# Properties predicted by machine learning for materials that may not exist (not simulated directly)

We ran ML-DD-RSH-CAM on a La atom occupying a Cu lattice site (LaCu) in CuBSe$_2$ (Pna2$_1$) (remark: further charges may be stable) and found that its transition level ε(0/+) measured from the VBM is 1.83 eV.
When an Au atom occupying an In lattice site (AuIn) in RbInU$_2$O$_8$ (C2/m) is calculated with ML-r²SCAN with HSE06 band edges (remark: further charges may be stable), the transition level ε(0/+) measured from the VBM is 1.33 eV.
When interstitial H in C (Fd-3m) is calculated with ML-HSE06 (remark: further charges may be stable), the transition level ε(0/+) measured from the VBM is 1.41 eV.
We ran ML-HSE06 on a F atom occupying an O lattice site (FO) in NaPbB$_5$O$_9$ (P2$_1$/c) (remark: further charges may be stable) and found that its transition level ε(0/+) measured from the VBM is 4.48 eV.
We ran ML-r²SCAN with HSE06 band edges on a Tl interstitial (Tl$_{\mathrm{i}}$) in TlVO$_2$F$_2$ (Cmcm) (remark: further charges may be stable) and found that its transition level ε(0/+) measured from the VBM is 2.53 eV.
We ran ML-r²SCAN+rVV10 with HSE06 band edges on an O-site vacancy (VO) in Na$_3$OI (Immm) (remark: further charges may be stable) and found that its transition level ε(0/+) measured from the VBM is 2.67 eV.
When an O atom occupying a P lattice site (OP) in ZnP$_2$S$_6$ (C2/c) is calculated with ML-r²SCAN+rVV10 with HSE06 band edges (remark: further charges may be stable), the transition level ε(0/+) measured from the VBM is 1.02 eV.
When a S atom occupying a F lattice site (SF) in PNF$_2$ (Cmc2$_1$) is calculated with ML-HSE06 (remark: further charges may be stable), the transition level ε(0/+) measured from the VBM is 2.04 eV.
When a Br atom occupying a S lattice site (BrS) in RbPt$_2$S$_3$ (R$\bar{3}$m) is calculated with ML-r²SCAN with HSE06 band edges (remark: further charges may be stable), the transition level ε(0/+) measured from the VBM is 1.22 eV.
We ran ML-DD-RSH-CAM on a C atom occupying a N lattice site (CN) in MgGa$_2$SiN$_4$ (I$\bar{4}$2m) (remark: further charges may be stable) and found that its transition level ε(0/+) measured from the VBM is 0.81 eV.
When a P-site vacancy (VP) in MgGaPS (R3m) is calculated with ML-DD-RSH-CAM (remark: further charges may be stable), the transition level ε(0/+) measured from the VBM is 1.74 eV.
We ran ML-r²SCAN with HSE06 band edges on interstitial H in SrSnO3 (Pnma) (remark: further charges may be stable) and found that its transition level ε(0/+) measured from the VBM is 3.53 eV.
We ran ML-r²SCAN with HSE06 band edges on a S atom occupying a F lattice site (SF) in Ba$_3$HfF$_{10}$ (Cmcm) (remark: further charges may be stable) and found that its transition level ε(0/+) measured from the VBM is 3.64 eV.
We ran ML-DD-RSH-CAM on a F atom occupying an O lattice site (FO) in C$_6$H$_4$CsNO$_3$ (P2$_1$/c) (remark: further charges may be stable) and found that its transition level ε(0/+) measured from the VBM is 2.75 eV.
When a Mo atom occupying a Sb lattice site (MoSb) in antimony sulfate (Sb$_2$(SO$_4$)$_3$) (P2$_1$/c) is calculated with ML-HSE06 (remark: further charges may be stable), the transition level ε(0/+) measured from the VBM is 2.25 eV.
When Nb on Zr's site in Ca3ZrSi2O9 (P21/c) is calculated with ML-HSE06 (remark: further charges may be stable), the transition level ε(0/+) measured from the VBM is 3.86 eV.
When Al on Mg's site in Cu2MgSiSe3S (Cm) is calculated with ML-DD-RSH-CAM (remark: further charges may be stable), the transition level ε(0/+) measured from the VBM is 2.45 eV.
We ran ML-r²SCAN+rVV10 with HSE06 band edges on a Br atom occupying a Se lattice site (BrSe) in Te$_2$Se (P6$_3$mc) (remark: further charges may be stable) and found that its transition level ε(0/+) measured from the VBM is 0.79 eV.
When a Nb atom occupying a Th lattice site (NbTh) in ekanite (Ca$_2$ThSi$_8$O$_{20}$) is calculated with ML-r²SCAN with HSE06 band edges (remark: further charges may be stable), the transition level ε(0/+) measured from the VBM is 3.03 eV.
We ran ML-r²SCAN with HSE06 band edges on a N atom occupying an O lattice site (NO) in Li$_4$WO$_5$ (P$\bar{1}$) (remark: further charges may be stable) and found that its transition level ε(0/+) measured from the VBM is 1.74 eV.
When a Si atom occupying a Ge lattice site (SiGe) in Al$_6$Ge$_5$ (R$\bar{3}$c) is calculated with ML-r²SCAN with HSE06 band edges (remark: further charges may be stable), the transition level ε(0/+) measured from the VBM is 0.02 eV.
When Cl on Se's site in GeIrSe (P21) is calculated with ML-DD-RSH-CAM (remark: further charges may be stable), the transition level ε(0/+) measured from the VBM is 0.64 eV.
When a Si atom occupying a Ga lattice site (SiGa) in Sr$_2$AcGaS$_5$ (Cmc2$_1$) is calculated with ML-HSE06 (remark: further charges may be stable), the transition level ε(0/+) measured from the VBM is 2.30 eV.
We ran ML-r²SCAN on antisite N on the O sublattice (NO) in Ti$_2$N$_2$O (Cmc2$_1$) (remark: further charges may be stable) and found that its transition level ε(0/+) measured from the VBM is 0.35 eV.
We ran ML-PBE0 on a Ti atom occupying a Hf lattice site (TiHf) in o-hafnium oxide (Pca2$_1$) (remark: further charges may be stable) and found that its transition level ε(0/+) measured from the VBM is 0.80 eV.
We ran ML-DD-RSH-CAM on a W atom occupying a Sb lattice site (WSb) in CsK$_6$Sb$_2$PO$_9$ (I$\bar{4}$3m) (remark: further charges may be stable) and found that its transition level ε(0/+) measured from the VBM is 4.65 eV.
When a Zr-site vacancy (VZr) in LiInZrS$_4$ (Imma) is calculated with ML-r²SCAN with HSE06 band edges (remark: further charges may be stable), the transition level ε(0/+) measured from the VBM is 0.90 eV.
When Al on Zn's site in Ca2ZnO3 (Cmc21) is calculated with ML-r²SCAN with HSE06 band edges (remark: further charges may be stable), the transition level ε(0/+) measured from the VBM is 3.97 eV.
When a Mg atom occupying a Pd lattice site (MgPd) in PdHf$_2$O$_6$ (Pca2$_1$) is calculated with ML-DD-RSH-CAM (remark: further charges may be stable), the transition level ε(0/+) measured from the VBM is 0.96 eV.
When O vacancy in CaI2·8H2O (P-1) is calculated with ML-r²SCAN with HSE06 band edges (remark: further charges may be stable), the transition level ε(0/+) measured from the VBM is 1.09 eV.
When a N atom occupying an O lattice site (NO) in MgCa$_2$O$_3$ (Imm2) is calculated with ML-r²SCAN with HSE06 band edges (remark: further charges may be stable), the transition level ε(0/+) measured from the VBM is 1.12 eV.
We ran ML-r²SCAN with HSE06 band edges on a F atom occupying an O lattice site (FO) in zinc metastannate (ZnSnO$_3$) (R$\bar{3}$) (remark: further charges may be stable) and found that its transition level ε(0/+) measured from the VBM is 3.34 eV.